Machine-learning estimates, not calculations

[ML-r2SCAN+rVV10] SrHg(110) deposited on BaTi2O5(001) (remark: this method failed a lab check: work of separation): separation work = 0.98 J/m^2
[ML-r2SCAN+rVV10] Sc2C(0001) deposited on InAs(110) (remark: this method failed a lab check: work of separation): separation work = 2.2 J/m^2
[ML-r2SCAN+rVV10] Ca(001) on top of TiC(110) (remark: this method has passed no lab check, and failed one on pairs that react): ideal work of separation (W_sep) = 2.75 J/m^2
[ML-r2SCAN+rVV10] Ca4As2O(001) deposited on SrTe(100): separation work = 1.06 J/m^2
[ML-r2SCAN+rVV10] P63/mmc Zr(0001) on Fd-3m ScNi2(111): separation work = 4.38 J/m^2
[ML-r2SCAN+rVV10] MgTe(10-10) deposited on ZnF2(110): separation work = 0.87 J/m^2
[ML-r2SCAN+rVV10] Sb(0001) deposited on TiC(100): separation work = 0.7 J/m^2
[ML-r2SCAN+rVV10] ZrN(100) deposited on BaPd(010): separation work = 0.81 J/m^2
[ML-r2SCAN+rVV10] I4/mmm TiAl3(101) on Fm-3m Li3Sb(100) (remark: this method failed a lab check: work of separation): separation work = 1.54 J/m^2
[ML-r2SCAN+rVV10] ScGe(111) deposited on Ti2InN(0001): separation work = 3.4 J/m^2
[ML-r2SCAN+rVV10] SrPd2(100) deposited on Pt(100): separation work = 3.57 J/m^2
[ML-r2SCAN+rVV10] SrGeTeO6(0001) deposited on K2Te(111): separation work = 1.03 J/m^2
[ML-r2SCAN+rVV10] Hf5Ge3(0001) deposited on TaAs2(20-1): separation work = 2.82 J/m^2
[ML-r2SCAN+rVV10] Ir(100) deposited on Cu3Au(110): separation work = 4.49 J/m^2
[ML-r2SCAN+rVV10] Sc(0001) on top of α-silicon nitride-structured Si3N4(10−10) (remark: this method failed its lab check): ideal work of separation (W_sep) = 3.6 J/m^2
[ML-r2SCAN+rVV10] GaO2H(100) deposited on Si2CN4(100): separation work = 1.37 J/m^2